Calculated results with some random noise added

formula  system  functional  remark  result
ZrO2  C_i, q = +4, monoclinic  approximate r2SCAN  -  migration barrier (along [0 0 1]) 0.85 eV
α-Al2O3  Ga on Al's site next to Ga on Al's site  approximate HSE06  some electrons of Ga_Al–Ga_Al(-2) may be the host's own; some electrons of Ga_Al(-2) may be the host's own  fixed-charge binding energy (q = -2) 0.12 eV